Approximate values from a learned model for real and hypothetical materials (not calculations).

compound	symmetry	case	functional	remark	result
Re2Gd2O7	Fd-3m	-	ML-r2SCAN	without LO-TO splitting	highest optical phonon frequency at Γ 757 cm^-1
melt-quenched amorphous La2O3–Ta2O5–MgO–ZrO2 (28.7 mol% La2O3, 26.4 mol% Ta2O5, 23.3 mol% MgO, 21.7 mol% ZrO2)	-	-	ML-r²SCAN with HSE06's shift	a learned potential made the glass; this method failed a lab check	predicted Tauc optical gap 5.11 eV
In0.375Ga0.625As/In0.9375Al0.0625P on GaP0.4375Sb0.5625(001)	-	-	ML-HSE06+SOC	this method failed a lab check	band offset CBM(In0.9375Al0.0625P) − CBM(In0.375Ga0.625As) 0.35 eV
AlBe2Hg2NaS6	I-42d	-	ML-HSE06	-	predicted energy band gap 2.89 eV
In2CuLiTe4	I-4	-	ML-HSE06	-	predicted energy band gap 1.59 eV
melt-quenched amorphous S51Se24Ge14Al11	-	-	ML-HSE06	a learned potential made the glass	predicted E_g (without band tails) 2.57 eV
CsTa4In3F12	Cm	-	ML-r2SCAN	-	E_f -2.61 eV atom⁻¹
Mo2LiO6	P4_2/mnm	(1 0 0) surface plane	ML-r2SCAN	-	E_surf 0.53 J/m2